Surrogate-model predictions

{"compound": "HfO2", "space_group": "Pca21", "system": "Na on the Hf sublattice paired with the Mn_Hf substitutional defect at nearest-neighbour distance", "method": "ML-predicted HSE06", "binding energy of the pair in charge state -2 [eV]": 0.84}